{"formula": "LiHoTe2(10-17) slab", "sg": "R-3m", "xc": "ML-DFT (r2SCAN)", "remark": "4f levels left out", "ionization potential (IP) [eV]": 4.95}
{"formula": "(NSe)(BF4)", "sg": "P212121", "case": "(001) surface plane", "xc": "ML-r2SCAN+rVV10", "ionization potential (IP) [eV]": 8.87}
{"formula": "CaBi2O4(01-18) slab", "sg": "R-3m", "xc": "ML-r2SCAN+rVV10", "ionization potential (IP) [eV]": 4.91}
{"formula": "In2(C2O4)3·6H2O(10-2) slab", "sg": "P21/c", "xc": "ML-r2SCAN+rVV10", "ionization potential (IP) [eV]": 6.98}
{"formula": "Sc3Fe7W9O42(100) slab", "sg": "P1", "xc": "ML-r2SCAN+U+rVV10", "ionization potential (IP) [eV]": 7.77}
{"formula": "SrMoO4", "sg": "I41/a", "case": "(001) surface", "xc": "ML-r2SCAN+U", "ionization potential (IP) [eV]": 7.47}
{"formula": "Sb2TeO2(0001) slab", "sg": "R-3m", "xc": "ML-r2SCAN+rVV10", "ionization potential (IP) [eV]": 4.76}
{"formula": "BiInWO6(3-1-21) slab", "sg": "P-31c", "xc": "ML-DFT (r2SCAN)", "ionization potential (IP) [eV]": 6.57}
{"formula": "ZnGa6GeSbP7(001) slab", "sg": "P2/m", "xc": "ML-r2SCAN+rVV10", "ionization potential (IP) [eV]": 5.00}
{"formula": "IrBiSe(010) slab", "sg": "Pca21", "xc": "ML-r2SCAN+rVV10", "ionization potential (IP) [eV]": 5.14}
{"formula": "Ba5In2Se6", "sg": "R-3", "case": "(02-21) surface", "xc": "ML-r2SCAN+rVV10", "ionization potential (IP) [eV]": 3.75}
{"formula": "Ba2PdTiO6(221) slab", "sg": "Fm-3m", "xc": "ML-r2SCAN+rVV10", "ionization potential (IP) [eV]": 5.45}
{"formula": "Zn2AlSiPSe4", "sg": "C222", "case": "(201) surface", "xc": "ML-r2SCAN+rVV10", "ionization potential (IP) [eV]": 5.79}
{"formula": "Rb2GeF6(111) slab", "sg": "Fm-3m", "xc": "ML-DFT (r2SCAN)", "ionization potential (IP) [eV]": 8.45}
{"formula": "SrLu2S4(001) slab", "sg": "Cmcm", "xc": "ML-r2SCAN+rVV10", "ionization potential (IP) [eV]": 5.73}
{"formula": "N2Si2O8(OH)2·H2O", "sg": "P-1", "case": "(001) surface", "xc": "ML-r2SCAN+U+rVV10", "ionization potential (IP) [eV]": 7.78}
{"formula": "P4Se3(010) slab", "sg": "Pnma", "xc": "ML-r2SCAN+rVV10", "ionization potential (IP) [eV]": 5.94}
{"formula": "Tl2MgB4O10", "sg": "P21/c", "case": "(001) surface", "xc": "ML-DFT (r2SCAN)", "ionization potential (IP) [eV]": 6.90}
{"formula": "Y3Cu3SiTe7", "sg": "P21", "case": "(001) surface", "xc": "ML-DFT (r2SCAN)", "ionization potential (IP) [eV]": 5.07}
{"formula": "LiIn3Sb2Se2", "sg": "P-4m2", "case": "(001) surface", "xc": "ML-r2SCAN+rVV10", "ionization potential (IP) [eV]": 4.60}
{"formula": "LiFeGeW3O11(110) slab", "sg": "C2/c", "xc": "ML-r2SCAN+U+rVV10", "ionization potential (IP) [eV]": 5.66}
{"formula": "K2H7P3O9", "sg": "P-1", "case": "(001) surface", "xc": "ML-r2SCAN+rVV10", "ionization potential (IP) [eV]": 7.10}
{"formula": "KIn2GaSe4(011) slab", "sg": "I222", "xc": "ML-r2SCAN+rVV10", "ionization potential (IP) [eV]": 4.79}
{"formula": "GaSc2P3O12(100) slab", "sg": "I-4", "xc": "ML-DFT (r2SCAN)", "ionization potential (IP) [eV]": 8.03}